Machine-learning estimates, not calculations

Formula; Symmetry; Case; Functional; Migration barrier [eV]
θ-Al2O3; -; P_i migration, 3+ charge state; ML-r²SCAN; 1.85
zinc blende ZnS; -; Ge_i migration, 4+ charge state; ML-predicted r²SCAN; 1.84
ZnTe; F-43m; Au migration by the interstitial mechanism, zinc-blende, charge -1; estimated HSE06; 0.79
SiO2; P3221; P migration by the vacancy mechanism, α-quartz, on O's site, paired with a vacancy of O, charge 0; estimated r²SCAN; 4.28
bixbyite In2O3; -; Ga_i migration, 3+ charge state; ML-predicted r²SCAN; 1.06
4H-SiC; -; S_i migration, 2- charge state; surrogate r²SCAN; 1.55
TaC; Fm-3m; Cr migration by the vacancy mechanism, rock-salt, on Ta's site, paired with a vacancy of Ta; ML-predicted r²SCAN; 4.81
tetragonal ZrO2; -; interstitial vanadium diffusion, 2+ charge state; ML-HSE06; 2.31